Learned estimates of DFT results for real and hypothetical materials (not calculations):

Crystal; Space group; Method; Intrinsic resistivity at 300 K [μΩ cm]
V6Ni10Pd3Pt2; P42nm; ML-r2SCAN; 44
Be9Fe; Cmmm; ML-PBEsol; 15